# Surrogate-model predictions for real and hypothetical materials

Ag5InMg6 (space group Immm) by ML-r2SCAN meta-GGA → hyperbolic bandwidth 0.000 eV
LaMn2Si2Y (space group P4mm) by ML-r2SCAN meta-GGA → hyperbolic bandwidth 0.000 eV
ScAu4Al2 (space group R-3m) by ML-r2SCAN meta-GGA → hyperbolic bandwidth 0.000 eV
Au11Rh2Sn3Sr18 (space group Pmm2) by ML-r2SCAN meta-GGA → hyperbolic bandwidth 0.000 eV
Au3Ge4Y2Zn (space group P-4m2) by ML-r2SCAN meta-GGA → hyperbolic bandwidth 0.000 eV
Pd5CuAl6 (space group Immm) by ML-r2SCAN meta-GGA → hyperbolic bandwidth 0.000 eV
HfZrV8In2 (space group R-3m) by ML-r2SCAN meta-GGA → hyperbolic bandwidth 0.000 eV
Co4GeP3 (space group P21/m) by ML-r2SCAN meta-GGA → hyperbolic bandwidth 0.001 eV
Ba3Bi7In2 (space group R-3m) by ML-r2SCAN meta-GGA → hyperbolic bandwidth 0.000 eV
FeIr4Mo3 (space group Pmmm) by ML-r2SCAN meta-GGA → hyperbolic bandwidth 0.000 eV
La2Mg3Ni2Ge (space group Cm) by ML-r2SCAN meta-GGA → hyperbolic bandwidth 0.000 eV
GeMg2RhSi (space group C2/m) by ML-r2SCAN meta-GGA → hyperbolic bandwidth 0.000 eV